Surrogate-model predictions

dysprosium (10-10) (P63/mmc)/Sr2Nb5O9 (001) (P4/mmm) interface; surrogate r2SCAN+rVV10; work of separation 2.67 J/m²
titanium nitride (100) (Fm-3m)/silver cobalt oxide (0001) (P63/mmc) interface; surrogate r2SCAN+rVV10 (remark: this method failed a lab check: work of separation); work of separation 1.22 J/m²
yttrium disilicide (101) (I41/amd)/lithium bromide (100) (Fm-3m) interface; surrogate r2SCAN+rVV10 (remark: this method failed a lab check: work of separation); work of separation 0.62 J/m²
P6/mmm VB2(10-11) on I4/mcm CuAl2(101); surrogate r2SCAN+rVV10; work of separation 2.46 J/m²
Ba2NF (10-14) (R-3m)/lead fluoride (110) (Fm-3m) interface; surrogate r2SCAN+rVV10; work of separation 1.02 J/m²
yttrium dihydride (110) (Fm-3m)/yttrium orthoaluminate (001) (Pnma) interface; surrogate r2SCAN+rVV10 (remark: this method failed a lab check: work of separation); work of separation 1.89 J/m²
Sc3InN (110) (Pm-3m)/indium arsenide (110) (F-43m) interface; surrogate r2SCAN+rVV10 (remark: this method failed a lab check: work of separation); work of separation 2.2 J/m²
CuAu (001) (P4/mmm)/Zr2Ni (110) (I4/mcm) interface; surrogate r2SCAN+rVV10; work of separation 3.86 J/m²
bismuth tetratitanate (20-1) (C2/c)/thorium(IV) nitride (0001) (R-3m) interface; surrogate r2SCAN+rVV10; work of separation 1.24 J/m²
P213 CoSi(110) on Pnma Pd3B(001); surrogate r2SCAN+rVV10; work of separation 3.32 J/m²
Fd-3m LuIr2(110) on Ama2 Sr2SnS4(010); surrogate r2SCAN+rVV10 (remark: this method failed a lab check: work of separation); work of separation 1.64 J/m²
actinium (111) (Fm-3m)/iridium oxide (110) (P42/mnm) interface; surrogate r2SCAN+rVV10; work of separation 4.58 J/m²
Pm-3m TbZn(111) on P42/mnm V8N(100); surrogate r2SCAN+rVV10; work of separation 3.56 J/m²
gold (111) (Fm-3m)/bismuth oxyselenide (101) (I4/mmm) interface; surrogate r2SCAN+rVV10 (remark: this method failed a lab check: work of separation); work of separation 0.7 J/m²
SrN2O6 (100) (Pa-3)/praseodymium oxysulfide (01-11) (P-3m1) interface; surrogate r2SCAN+rVV10; work of separation 0.54 J/m²
HoTl (110) (Pm-3m)/Ba3SnO (100) (Pm-3m) interface; surrogate r2SCAN+rVV10; work of separation 1.42 J/m²
Cmcm Hf3AlN(001) on Fm-3m Pt(100); surrogate r2SCAN+rVV10; work of separation 6.01 J/m²
LuPd (100) (Pm-3m)/barium telluride (100) (Fm-3m) interface; surrogate r2SCAN+rVV10 (remark: this method failed a lab check: work of separation); work of separation 1.07 J/m²
I-42d MgGeP2(101) on Ibam Na3AgO2(110); surrogate r2SCAN+rVV10; work of separation 1.56 J/m²
P4/mmm FePt(001) on Immm LiC(101); surrogate r2SCAN+rVV10 (remark: this method failed a lab check: work of separation); work of separation 2.6 J/m²
C2/m AlNbO4(20-1) on Pbca ZnAs(001); surrogate r2SCAN+rVV10; work of separation 0.35 J/m²
ScRh3 (100) (Pm-3m)/molybdenum disilicide (110) (I4/mmm) interface; surrogate r2SCAN+rVV10; work of separation 4.92 J/m²
calcium (111) in contact with rock salt-type barium oxide (110); surrogate r2SCAN+rVV10 (remark: this method failed a lab check: a work of adhesion's change between two substrates); work of separation 1.06 J/m²
Cmcm BaZnOS(010) on I-4 ZnAl2Te4(100); surrogate r2SCAN+rVV10; work of separation 0.21 J/m²
Cr5B3 (001) (I4/mcm)/La2TiO5 (100) (Pnma) interface; surrogate r2SCAN+rVV10 (remark: this method failed a lab check: work of separation); work of separation 2.32 J/m²
neodymium oxysulfide (0001) (P-3m1)/alumina (100) (C2/m) interface; surrogate r2SCAN+rVV10; work of separation 0.85 J/m²
gold (111) (Fm-3m)/zinc sulfide (0001)A (P63mc) interface; surrogate r2SCAN+rVV10 (remark: this method failed a lab check: work of separation); work of separation 1.06 J/m²
tin monosulfide (100) (Pnma)/germanium selenide (001) (Pnma) interface; surrogate r2SCAN+rVV10; work of separation 0.29 J/m²
Fm-3m InTe(100) on Pm-3m TiIr3(100); surrogate r2SCAN+rVV10; work of separation 2.37 J/m²
titanium disilicide (021) (Cmcm)/yttrium tantalate (010) (P2/c) interface; surrogate r2SCAN+rVV10 (remark: this method failed a lab check: work of separation); work of separation 0.58 J/m²
platinum (110) (Fm-3m)/praseodymium oxytelluride (103) (I4/mmm) interface; surrogate r2SCAN+rVV10 (remark: this method failed a lab check: work of separation); work of separation 2.14 J/m²
yttrium oxyfluoride (0001) (R-3m)/lutetium pyrosilicate (110) (C2/m) interface; surrogate r2SCAN+rVV10; work of separation 1.22 J/m²